{"compound": "hexagonal antimony pentafluoride (SbF₅)", "space_group": "P6₃/mmc", "method": "ML-r2SCAN+rVV10", "effective electron mass in the c direction [m_0]": 0.74}
{"compound": "tetragonal Zn₃RuS₄ (zinc ruthenium sulfide)", "space_group": "P4₁22", "method": "ML-DFT-r2SCAN", "effective electron mass in the c direction [m_0]": 2.05}